Surrogate-model predictions

4H-SiC (P63mc), In on Si's site next to interstitial C; ML-estimated HSE; binding energy (positive if they attract) (between neutral defects) 2.03 eV
ferroelectric orthorhombic HfO2, native O interstitial adjacent to Nb at the Hf position; ML-predicted HSE (remark: shallow levels aren't counted); transition level above valence band (-2/-3) 4.67 eV
hexagonal GaN, La at the Ga position adjacent to Cd at the Ga position; ML-estimated HSE; binding energy (positive if they attract) (between neutral defects) 0.33 eV
wurtzite AlN (#186), Cl interstitial adjacent to As at the N position; surrogate HSE (remark: shallow levels aren't counted); transition level above valence band (+3/+2) 0.37 eV
sapphire (Al2O3), Li interstitial adjacent to Fe at the Al position; ML-estimated HSE (remark: shallow levels aren't counted); transition level above valence band (0/-1) 6.74 eV
zircon-type HfSiO4 (#141), W diffusing interstitially, q = +1; surrogate HSE; migration barrier 1.07 eV
cubic InP (#216), Be interstitial adjacent to Si at the In position; surrogate HSE; binding energy (positive if they attract) (Si_In(+1) + Be_i(0) → Si_In–Be_i(+1)) 0.48 eV
hexagonal GeO2, Be interstitial adjacent to Al at the Ge position; ML-HSE (remark: shallow levels aren't counted); transition level above valence band (+1/-1) 5.34 eV
h-BN, Sc at the B position adjacent to Be at the B position; surrogate HSE (remark: shallow levels aren't counted); transition level above valence band (+1/0) 0.39 eV
alpha-quartz SiO2, Zr at the Si position adjacent to Lu at the Si position; ML-predicted HSE (remark: shallow levels aren't counted); transition level below conduction band (0/-1) 5.39 eV
indium gallium zinc oxide (InGaZnO4) (#10), O monovacancy adjacent to Al at the In position, an ordered alloy; ML-estimated HSE (remark: shallow levels aren't counted); transition level above valence band (+2/0) 2.76 eV
AlAs (F-43m), Ar migration by the interstitial mechanism, zinc-blende, charge 0; ML-r²SCAN; migration barrier 1.16 eV